Surrogate-model predictions

compound & theory & remark & work of separation W_sep [J/m^2] \\
\hline
Fm-3m LuS(100) on I41/amd YSi2(001) & ML-estimated r2SCAN+rVV10 & - & 1.87 \\
R-3 MnTiO3(0001) covered by P6_3/mmc BN(0001) & ML-estimated r2SCAN+rVV10 & - & 0.47 \\
Im-3m Fe(110) covered by Fd-3m LiGa(111) & ML-estimated r2SCAN+rVV10 & - & 2.35 \\
P6_3/mmc BN(0001) covered by P2_12_12_1 GeF2(101) & ML-estimated r2SCAN+rVV10 & - & 0.23 \\
Fm-3m Rb2TeCl6(110) covered by F-43m ZnTe(110) & ML-estimated r2SCAN+rVV10 & - & 0.32 \\
Pm-3m BaMoO3(111) covered by Fm-3m Au(111) & ML-estimated r2SCAN+rVV10 & - & 2.71 \\
Fm-3m Ag(111) covered by Pm-3m TbHg(110) & ML-estimated r2SCAN+rVV10 & - & 2.1 \\
I4/mcm V5Si3(110) on Pm-3m YZn(100) & ML-estimated r2SCAN+rVV10 & - & 3.41 \\
interface between Sb(0001) and YB-ended YB2(11−21) & ML-estimated r2SCAN+rVV10 & this method has passed no lab check, and failed one on pairs that react & 0.91 \\
R3m MoS2(0001) on Pm-3m SrTiO3(100) & ML-estimated r2SCAN+rVV10 & - & 0.52 \\
I4/mcm Nb5Ge3(110) covered by Pm-3m FeNi3(100) & ML-estimated r2SCAN+rVV10 & - & 4.84 \\
Pm-3m TmIn3(100) covered by Pnma HfSi(001) & ML-estimated r2SCAN+rVV10 & - & 2.15 \\
Fm-3m Li2Te(111) covered by P2_1/m PbTi3O7(001) & ML-estimated r2SCAN+rVV10 & - & 0.69 \\
P6/mmm BaAg5(0001) on P6/mmm ThNi2(10-11) & ML-estimated r2SCAN+rVV10 & - & 2.08 \\
interface between CuPd(110) and OsO2(110) & ML-estimated r2SCAN+rVV10 & this method has passed no lab check, and failed one on pairs that react & 1.87 \\
P42/mnm ZnF2(110) on F-43m YPtSb(110) & ML-estimated r2SCAN+rVV10 & - & 1.37 \\
Fd-3m MgAl2O4(110) covered by Pm-3m SrHg(110) & ML-estimated r2SCAN+rVV10 & this method failed a lab check: work of separation & 1.17 \\
Pca2_1 HfO2(110) covered by P6_3/mmc Os(0001) & ML-estimated r2SCAN+rVV10 & this method failed a lab check: work of separation & 2.04 \\
I-43d Sc4C3(110) covered by Pm-3m RuAl(110) & ML-estimated r2SCAN+rVV10 & this method failed a lab check: work of separation & 2.39 \\
Im-3m Na(100) covered by P-6m2 ZrTe(10-10) & ML-estimated r2SCAN+rVV10 & - & 0.66 \\
Fm-3m Co2MnSn(111) on I4/mcm Ta2Ni(110) & ML-estimated r2SCAN+rVV10 & - & 5.41 \\
Cmcm YGe(111) covered by Pmmn Cu3Sn(100) & ML-estimated r2SCAN+rVV10 & - & 1.8 \\
Pnnm CaCl2(010) covered by Fm-3m TiC(100) & ML-estimated r2SCAN+rVV10 & this method failed a lab check: work of separation & 0.37 \\
I4_1/amd TbPO4(100) covered by Fm-3m Rb2PtCl6(111) & ML-estimated r2SCAN+rVV10 & - & 0.51 \\